ML-r²SCAN predicts that SnPd6Au5 (Cmmm) has a N(E_F) with SOC of 0.30 per eV per atom.
ML-r²SCAN gives Mg2Cr3Ga2 (R-3m, #166) a N(E_F) with SOC of 0.30 per eV per atom.
ML-r²SCAN predicts that ZrMg2 (I4/mmm, #139) has a N(E_F) with SOC of 0.49 per eV per atom.
ML-r²SCAN predicts that CoSc4Au5 (P4/mmm, #123) has a N(E_F) with SOC of 0.54 per eV per atom.